Within ML-GGA-PBEsol, the (301) surface of Hf7BIrN3 (I4/mmm) is found to have a surface energy of 2.28 J/m2.
H28C20Br3N7O (P-1) was studied in ML-r²SCAN+rVV10, where its hole mass equals 9.3 m_e.
K5ZnGeBr3 (Cmcm) was studied in ML-r²SCAN, where its estimated band gap equals 0.47 eV.
TiAgAu2P5 (Pm) was studied in ML-r²SCAN+rVV10, where its formation energy equals -0.26 eV/atom.